Calculated results with some random noise added

approximate hybrid DFT (HSE06) predicts that a Ti–In defect pair (Ti_{Hf}–In_{Hf}) in m-hafnium oxide has a (-2/-3) triple acceptor level above the valence band of 5.7 eV.